Surrogate-model predictions

* PdGe(011) [Pnma]/YCrO3(001) [Pnma] interface: ML-estimated r2SCAN+rVV10 (remark: this method failed a lab check: work of separation) work of interfacial separation 1.3 J/m^2
* P4/nmm Ta2Se(001) on Fm-3m VN(100): ML-estimated r2SCAN+rVV10 work of interfacial separation 0.8 J/m^2
* La(100) [Fm-3m]/YZn(111) [Pm-3m] interface: ML-estimated r2SCAN+rVV10 work of interfacial separation 2 J/m^2
* Y5Si3(0001) [P63/mcm]/V6C5(0001) [P3112] interface: ML-estimated r2SCAN+rVV10 work of interfacial separation 3.8 J/m^2
* LaP(100) [Fm-3m]/CsCl(110) [Pm-3m] interface: ML-estimated r2SCAN+rVV10 work of interfacial separation 0.3 J/m^2
* interface between Ti(0001) and baddeleyite-type HfO2(001): ML-estimated r2SCAN+rVV10 (remark: this method failed a lab check: a work of adhesion's change between two substrates) work of separation (WoS) 3 J/m^2
* P-3m1 PdTe2(0001) on Pnma CaH2(100): ML-estimated r2SCAN+rVV10 (remark: this method failed a lab check: work of separation) work of interfacial separation 0.5 J/m^2
* P4/mmm TiAlN2(110) [rock salt (100)] on P4/nmm ZrSiSe(001): ML-estimated r2SCAN+rVV10 work of interfacial separation 0.8 J/m^2
* ScRh3(111) [Pm-3m]/Mo2GaC(0001) [P63/mmc] interface: ML-estimated r2SCAN+rVV10 work of interfacial separation 5.1 J/m^2
* MoSi2(101) [I4/mmm]/Ta2Si(211) [I4/mcm] interface: ML-estimated r2SCAN+rVV10 work of interfacial separation 3.8 J/m^2
* ZrB2(0001) [P6/mmm]/YSF(0001) [P63/mmc] interface: ML-estimated r2SCAN+rVV10 (remark: this method failed a lab check: work of separation) work of interfacial separation 1.4 J/m^2
* interface between Tl(0001) and NaTaO3(010): ML-estimated r2SCAN+rVV10 (remark: this method failed a lab check: a work of adhesion's change between two substrates) work of separation (WoS) 0.5 J/m^2
* CaS(100) [Fm-3m]/ZnO(10-10) [P63mc] interface: ML-estimated r2SCAN+rVV10 work of interfacial separation 0.9 J/m^2
* ZnGeP2(100) [I-42d]/Ga2AsP(001) [P-4m2] [zincblende (100)] interface: ML-estimated r2SCAN+rVV10 work of interfacial separation 2.7 J/m^2
* Pca21 ZrO2(110) on Ia-3 Dy2O3(110): ML-estimated r2SCAN+rVV10 work of interfacial separation 3.2 J/m^2
* I-42d ZnSiAs2(110) on R-3m MgAl2Se4(0001): ML-estimated r2SCAN+rVV10 work of interfacial separation 0.2 J/m^2